1. Os3Y gate on a-HfSiO4, with 7 O/nm² at the interface: ML-r2SCAN (remark: a learned potential made the glass; this method failed a lab check) effective work function 4.2 eV
2. TaN gate on a-HfSiO4: ML-r2SCAN (remark: a learned potential made the glass; this method failed a lab check) effective work function 4.2 eV
3. IrTi on amorphous HfO2: ML-r2SCAN (remark: a learned potential made the glass; this method failed a lab check) effective work function 3.9 eV
4. InNi gate on a-SiO2: ML-r2SCAN (remark: a learned potential made the glass; this method failed a lab check) effective work function 4.1 eV